Ti$_{3}$C$_{2}$Cl$_{2}$/single-layer HfS$_{2}$
functional: ML-r2SCAN+rVV10
work of separation without relaxation: 0.24 J m⁻²

Re(0001)/LaPO$_{4}$(010) (monazite structure)
functional: ML-r2SCAN+rVV10 with HSE06 band edges
Schottky barrier to the conduction band: 3.40 eV

orthorhombic magnesium gallium oxide (MgGa$_{2}$O$_{4}$) (space group Pnma, no. 62), interstitial H, in the growth that favours it most
functional: ML-r2SCAN with HSE06 band edges
remark: further charges may be stable
ΔH$_{f}$ (E$_{F}$ = E$_{VBM}$ + E$_{g}$/2): 0.70 eV

trigonal SrZn$_{2}$As$_{2}$(10-11)/rhombohedral CuRhO$_{2}$(10-14)
functional: ML-r2SCAN+rVV10
remark: this method failed a lab check
W$_{sep}$: 1.54 J m⁻²

La$_{0.5}$Bi$_{0.5}$Al$_{0.75}$In$_{0.25}$O$_{3}$–Sr$_{0.5}$Ca$_{0.5}$Sn$_{0.25}$Ti$_{0.75}$O$_{3}$ heterointerface, pseudomorphic on KTaO$_{3}$(001)
functional: an ML model of a dielectric-dependent hybrid + SOC
remark: this method failed a lab check
valence band offset ΔE$_{v}$ (positive if lower in Sr$_{0.5}$Ca$_{0.5}$Sn$_{0.25}$Ti$_{0.75}$O$_{3}$): 0.39 eV

InSiSb (space group Imm2), (152) surface
functional: ML-RPBE
energy of hydrogen adsorption with the revised Perdew–Burke–Ernzerhof (RPBE) functional: -0.16 eV

amorphous Ge–Zr–B–O–N (36.11 at.% Ge, 0.75 at.% Zr, 0.75 at.% B, 37.43 at.% O and 24.95 at.% N)
functional: ML-r2SCAN+rVV10
remark: a learned potential made the glass
ΔE$_{form}$: -1.12 eV per atom

orthorhombic LiSm$_{2}$Rh$_{2}$ (space group Immm, no. 71), (001) face
functional: ML-BEEF-vdW, on RPBE's structures
ΔE_CH$_{3}$* (BEEF-vdW): 0.40 eV

orthorhombic ZnO$_{2}$H$_{2}$(001)/cubic BAs(100)
functional: ML-r2SCAN+rVV10
remark: this method failed a lab check
W$_{sep}$: 2.06 J m⁻²

monoclinic YIn$_{5}$N$_{6}$ (space group C2/m, no. 12)
functional: ML-r²SCAN
mean κ$_{lat}$ at 300 K with no phonon–isotope scattering (r2SCAN phonon BTE): 9.8 W m⁻¹ K⁻¹

cubic PtSn$_{2}$(110)/tetragonal NbP(101)
functional: ML-r2SCAN+rVV10
remark: this method failed a lab check
W$_{sep}$: 1.97 J m⁻²

K$_{0.5}$Na$_{0.5}$NbO$_{3}$–La$_{0.5}$Y$_{0.5}$Al$_{0.75}$Sc$_{0.25}$O$_{3}$ heterointerface, pseudomorphic on SrTiO$_{3}$(001)
functional: an ML model of a dielectric-dependent hybrid + SOC
remark: this method failed a lab check
valence band offset ΔE$_{v}$ (positive if lower in La$_{0.5}$Y$_{0.5}$Al$_{0.75}$Sc$_{0.25}$O$_{3}$): 0.15 eV